Estimated by a model fitted to DFT

rhombohedral LaAlO₃(011̄2) deposited on tetragonal BiOCl(001) | ML-predicted r²SCAN+rVV10 | work of separation per unit area 0.44 J m⁻²
rhombohedral PtTe(0001) deposited on wurtz-stannite Cu₂CdSiSe₄(010) | ML-predicted r²SCAN+rVV10 (remark: this method failed a lab check: work of separation) | work of separation per unit area 0.45 J m⁻²
A15 Nb₃Au(110) deposited on cubic InP(110) | ML-predicted r²SCAN+rVV10 (remark: this method failed a lab check: work of separation) | work of separation per unit area 3.22 J m⁻²
hexagonal TaB₂(101̄1) deposited on orthorhombic CsS(011) | ML-predicted r²SCAN+rVV10 (remark: this method failed a lab check: work of separation) | work of separation per unit area 0.39 J m⁻²
Pm-3m ZrIr3(100) on P4/mmm MnIr(101) | ML-predicted r²SCAN+rVV10 | work of separation per unit area 5.22 J m⁻²
monoclinic Nb₆C₅(021) deposited on fcc Cu(100) | ML-predicted r²SCAN+rVV10 | work of separation per unit area 2.85 J m⁻²
Fm-3m NiSi2(110) on Fm-3m InTe(111) | ML-predicted r²SCAN+rVV10 | work of separation per unit area 1.19 J m⁻²
CsCl-type TmTl(110) deposited on cubic LaNi₂(110) | ML-predicted r²SCAN+rVV10 | work of separation per unit area 2.5 J m⁻²
rhombohedral MoS₂(0001) deposited on tetragonal GeO₂(110) | ML-predicted r²SCAN+rVV10 | work of separation per unit area 0.36 J m⁻²
hexagonal Pd₂Si(101̄0) deposited on hexagonal ZnO(101̄0) | ML-predicted r²SCAN+rVV10 (remark: this method failed a lab check: work of separation) | work of separation per unit area 1.75 J m⁻²
Pt₃Sn(111)/NaF(110) interface | ML-predicted r²SCAN+rVV10 (remark: this method failed a lab check: a work of adhesion's change between two substrates) | interface separation energy 0.78 J m⁻²
L10 NbIr(110) deposited on rhombohedral NaYS₂(0001) | ML-predicted r²SCAN+rVV10 (remark: this method failed a lab check: work of separation) | work of separation per unit area 0.6 J m⁻²
L12 ScRh₃(111) deposited on fcc Pt(111) | ML-predicted r²SCAN+rVV10 | work of separation per unit area 4.88 J m⁻²
hexagonal Ho(0001) deposited on orthorhombic CsS(010) | ML-predicted r²SCAN+rVV10 (remark: this method failed a lab check: work of separation) | work of separation per unit area 1.65 J m⁻²
α-Ti₃AlC₂(0001) deposited on hexagonal Ti₂GaC(0001) | ML-predicted r²SCAN+rVV10 | work of separation per unit area 4.82 J m⁻²
trigonal NiTe₂(0001) deposited on hexagonal MoN(112̄0) | ML-predicted r²SCAN+rVV10 | work of separation per unit area 1.51 J m⁻²
Pnma PtSi(011) on I-42m Cu2WS4(001) | ML-predicted r²SCAN+rVV10 (remark: this method failed a lab check: work of separation) | work of separation per unit area 0.56 J m⁻²
hexagonal Cd(0001) deposited on rock-salt KI(110) | ML-predicted r²SCAN+rVV10 (remark: this method failed a lab check: work of separation) | work of separation per unit area 0.28 J m⁻²
loellingite FeAs₂(101) deposited on trigonal SrMg₂N₂(0001) | ML-predicted r²SCAN+rVV10 | work of separation per unit area 1.28 J m⁻²
P63mc MoN(10-10) on P-6m2 MoC(10-10) | ML-predicted r²SCAN+rVV10 | work of separation per unit area 4.27 J m⁻²
P63/mmc Sr(0001) on P4/mmm NbIr(101) | ML-predicted r²SCAN+rVV10 | work of separation per unit area 2.11 J m⁻²
cubic NiAl(110) deposited on rhombohedral Sb₂TeSe₂(0001) | ML-predicted r²SCAN+rVV10 (remark: this method failed a lab check: work of separation) | work of separation per unit area 0.71 J m⁻²
hexagonal Zr₅Si₃(101̄0) deposited on tetragonal SnO₂(110) | ML-predicted r²SCAN+rVV10 (remark: this method failed a lab check: work of separation) | work of separation per unit area 3.31 J m⁻²
cubic Ir(111) deposited on B2 PrMg(100) | ML-predicted r²SCAN+rVV10 | work of separation per unit area 4.19 J m⁻²
tetragonal CoSn₂(101) deposited on hexagonal Zn(101̄0) | ML-predicted r²SCAN+rVV10 | work of separation per unit area 1.3 J m⁻²
orthorhombic Nb₅B₆(010) deposited on HfO₂(010) [Pbca] | ML-predicted r²SCAN+rVV10 (remark: this method failed a lab check: work of separation) | work of separation per unit area 2.9 J m⁻²
cubic LaP(100) deposited on tetragonal MgF₂(100) | ML-predicted r²SCAN+rVV10 | work of separation per unit area 0.42 J m⁻²
tetragonal Hf₂Ge(211) deposited on α-Ti₃SiC₂(0001) | ML-predicted r²SCAN+rVV10 | work of separation per unit area 3.88 J m⁻²
fcc Al(110) deposited on cubic MgPd(110) | ML-predicted r²SCAN+rVV10 | work of separation per unit area 2.26 J m⁻²
β′-NbRu(110) deposited on trigonal Ti₃O(0001) | ML-predicted r²SCAN+rVV10 | work of separation per unit area 4.88 J m⁻²
Fm-3m Ir(100) on Fm-3m CeO2(110) | ML-predicted r²SCAN+rVV10 (remark: this method failed a lab check: work of separation) | work of separation per unit area 2 J m⁻²
Fm-3m Ir(111) on I41md NbAs(001) | ML-predicted r²SCAN+rVV10 | work of separation per unit area 5.78 J m⁻²